Approximate values: calculated results with some random noise added.

Estimated lowest energy found relative to the nearest-neighbour configuration for defects 3.83 Å apart in charge state +3 for the Ti(In)-V(O) associate in bixbyite In2O3 (Ia-3) (approximate r²SCAN): 0.49 eV.
System: largely disordered CaMo on amorphous Al2O3 with 2 O/nm² between them (remark: a learned potential made the glass); functional: approximate r²SCAN; unrelaxed work of adhesion: about 3.83 J m-2.
The approximate HSE data give the complex binding energy (> 0 is attractive) for neutral defects for the V(O)-H(i) associate in zircon-type ZrSiO4 as 2.8 eV.
Within approximate r²SCAN, the E(solute in Ge) − E(solute in Si0.25Ge0.75) for Bi in place of Ge or Si at the interface of Ge on Si0.25Ge0.75(001) (1.59×10¹⁴ per cm²) (remark: the alloy is an ordered stand-in) comes to 0.04 eV.
Approximate HSE valence band offset of Al0.5Ga0.5As with respect to GaAs for the interface of Al0.5Ga0.5As on GaAs(001): about -0.14 eV.
The highest transition-state energy among solute hops that approximate r²SCAN assigns to vacancy-mediated Ni diffusion on the Ti sublattice in C54 TiSi2 is 3.5 eV.
Result for the P(In)-V(In) associate in zinc blende InP (F-43m) (remark: P_In–v_In can rearrange into a lower defect), approximate HSE level, E_CBM - E(0/−1): 0.6 eV.
We report the approximate r²SCAN with HSE06 band edges hole injection barrier for a Mo2C/Ge(111) Schottky junction (remark: this method failed its lab check) as about 0.02 eV.
